Calculated results with some random noise added

approximate HSE06 run on monoclinic ZrO2, complex of titanium at a zirconium site and an extra, interstitial fluorine atom (remark: Ti_Zr–F_i can rearrange into a lower defect; F_i can rearrange into a lower defect) finished: binding energy (positive if they attract) (Fermi level at mid-gap) = 0.37 eV
approximate HSE06 run on monoclinic HfO2 in P21/c, N_O-Cu_i pair finished: defect-pair binding energy for N_O(0) + Cu_i(+2) → N_O–Cu_i(+2) = 0.65 eV
approximate HSE06 run on wurtzite GaN, Be at a Ga site next to Li substituting for Ga (remark: the host may rearrange around Be_Ga–Li_Ga(0)) finished: binding energy, neutral complex from neutral partners = 1.05 eV
approximate HSE06 run on HfZrO4 in Pc, complex of a N_O substitution and substitutional nitrogen on the oxygen sublattice, an ordered alloy finished: binding energy for N_O(-1) + N_O(-1) → N_O–N_O(-2) = -0.46 eV